{"formula": "CaLuPrO6", "sg": "P-31c", "xc": "ML-HSE06 hybrid DFT", "reflectance below the gap": 0.094}
{"formula": "Nb₂S₃I₄", "sg": "#5", "xc": "ML-r2SCAN meta-GGA", "reflectance below the gap": 0.185}
{"formula": "GaBCl₄", "sg": "#62", "xc": "ML-HSE06 hybrid DFT", "reflectance below the gap": 0.074}
{"formula": "Cu₄GeP₁₀", "sg": "#160", "xc": "ML-HSE06 hybrid DFT", "reflectance below the gap": 0.308}
{"formula": "AgGaSeS", "sg": "#9", "xc": "ML-HSE06 hybrid DFT", "reflectance below the gap": 0.187}
{"formula": "BaGa₅Cu₂P₃Se₅", "sg": "#47", "xc": "ML-HSE06 hybrid DFT", "reflectance below the gap": 0.224}
{"formula": "K2Rb6As3P9", "sg": "P1", "xc": "ML-HSE06 hybrid DFT", "reflectance below the gap": 0.131}
{"formula": "ZnGaAlTe2Se2", "sg": "P1", "xc": "ML-HSE06 hybrid DFT", "reflectance below the gap": 0.204}
{"formula": "SrAl₄O₇ (strontium dialuminate)", "sg": "#31", "xc": "ML-r2SCAN meta-GGA", "reflectance below the gap": 0.0606}
{"formula": "Fr2Cs3Cd5I15", "sg": "P-1", "xc": "ML-HSE06 hybrid DFT", "reflectance below the gap": 0.095}
{"formula": "SrFe4O7", "sg": "C2/c", "xc": "ML-HSE06 hybrid DFT", "reflectance below the gap": 0.106}
{"formula": "Cs2P2O5F2", "sg": "C2/c", "xc": "ML-r2SCAN meta-GGA", "reflectance below the gap": 0.0382}
{"formula": "TaRuP", "sg": "#216", "xc": "ML-HSE06 hybrid DFT", "reflectance below the gap": 0.371}
{"formula": "RaTiF₆", "sg": "#166", "xc": "ML-HSE06 hybrid DFT", "reflectance below the gap": 0.0457}
{"formula": "II-Ni₄Nb₂O₉", "xc": "ML-r2SCAN+U and HSE06", "reflectance below the gap": 0.142}
{"formula": "Al₂In₂Se₃S₃", "sg": "#7", "xc": "ML-r2SCAN and r2SCAN+rVV10", "reflectance below the gap": 0.161}
{"formula": "Sr3ZnSb2O9", "sg": "P-6m2", "xc": "ML-r2SCAN meta-GGA", "reflectance below the gap": 0.102}
{"formula": "Co2MgTeO6", "sg": "P-1", "xc": "ML-HSE06 hybrid DFT", "reflectance below the gap": 0.105}
{"formula": "RbUO₃Cl", "sg": "#11", "xc": "ML-HSE06 hybrid DFT", "reflectance below the gap": 0.073}
{"formula": "KAs", "sg": "#14", "xc": "ML-r2SCAN and r2SCAN+rVV10", "reflectance below the gap": 0.181}
{"formula": "O10H24MnCl2B4S2", "sg": "P-1", "xc": "ML-r2SCAN and r2SCAN+rVV10", "reflectance below the gap": 0.0491}
{"formula": "CuSiOS", "sg": "#9", "xc": "ML-r2SCAN meta-GGA", "reflectance below the gap": 0.166}
{"formula": "Ag2BiF5", "sg": "Pnma", "xc": "ML-HSE06 hybrid DFT", "reflectance below the gap": 0.075}
{"formula": "Ni₂PdO₄", "sg": "#74", "xc": "ML-r2SCAN meta-GGA", "reflectance below the gap": 0.226}